The numbers that follow are not calculations or measurements: all are machine-learned estimates of what the specified method would give. Some random noise has been added.

[ML-HSE06] The binding energy Eb (positive means attraction) for neutral defects for a defect pair of the cobalt interstitial and a calcium vacancy defect in fluorite calcium fluoride is 9.8 eV.
In the ML-HSE06 description of a single vanadium interstitial bound to a monovacancy with two In substituted in its first shell in diamond cubic Si, the trapping energy (energy released when the neutral cluster binds one more neutral interstitial) is 2.2 eV.
Modelling Cl on O's site next to Co on Mg's site in MgO (Fm-3m) with ML-HSE06, one finds that the binding energy (positive if they attract) (between neutral defects) is 2.15 eV.
ML-HSE06 predicts the binding energy of the complex (neutral defects, energy released on pairing) for a Cr–Cl defect pair (Cr$_{i}$–Cl$_{O}$) in cubic In$_2$O$_3$ to be -1.06 eV.
Method: ML-HSE06; property: binding energy (positive if they attract) (between neutral defects); structure: Pd at an interstitial site adjacent to Cr at an interstitial site in zinc-blende Si<sub>0.5</sub>Ge<sub>0.5</sub> (ordered alloy phase); value: 0.9 eV.
Estimated work of separation for the Cu(001)/SnO$_{2}$(110) (rutile structure) stack with nitrogen at 1/3 monolayer coverage between the layers (remark: not checked against measurements) (ML-r2SCAN): 0.5 J m⁻².
Note that the ML-r2SCAN+rVV10 work of separation (relaxed separated slabs minus the joined interface, per unit area, with the impurity on its preferred side) for Y$_{2}$O$_{3}$(110) (bixbyite structure) coated with Ni(111), with 13.9 atoms of carbon per square nanometre at the boundary (remark: this method failed a lab check: a work of adhesion's change between two substrates) is 1.6 J m⁻².
According to ML-r2SCAN, the segregation energy (final minus initial energy as the dopant leaves the semiconductor interior for the best interface site) for interstitial fluorine at the Si(001) face beneath a layer of ScGe (remark: an idealized interface) equals -2.58 eV.
As for a single ruthenium interstitial at the Pt/Si(001) interface (remark: an idealized interface), the energy of segregation (dopant at the optimal interface site minus dopant in the semiconductor) with ML-r2SCAN comes out at -1.35 eV.
For H at an interstitial site complexed with a Bi-on-N substitution in h-boron nitride (P63/mmc), the binding energy Eb for neutral pair from neutral constituents (positive means attraction) at the ML-HSE06 level of theory is 1.1 eV.
For the interface segregation energy (lowest-energy interface site minus semiconductor bulk site) of substitutional indium on the Si site at the Zr$_{5}$Ge$_{3}$ (Mn5Si3 type)/Si(001) interface (remark: an idealized interface), ML-r2SCAN yields -2.81 eV.
The ML-r2SCAN result for the relaxed film-substrate work of separation of the Pt(111)-on-Al$_{2}$O$_{3}$(11$\bar{2}$0) (corundum structure) interface carrying titanium at 0.27 monolayer coverage (remark: not checked against measurements) is about 1.7 J m⁻².
Checked the ML-HSE06 binding energy E_b (neutral pair from neutral constituents, > 0 is attractive) for the Na–Zr complex (NaSi–ZrSi) in diamond cubic silicon (Fd-3m) and got about 2.7 eV.
For an interface between ZrGe and Ge(111) containing an interstitial gold atom (remark: an idealized interface), we find the ML-r2SCAN segregation energy (negative when the best interface site is more stable than a site inside the semiconductor) to be -1.7 eV.
This section concerns the Ru interstitial neighboring the S interstitial in diamond-cubic Ge (Fd-3m), whose association energy (isolated defects minus complex) for neutral defects in ML-HSE06 is 1.2 eV.
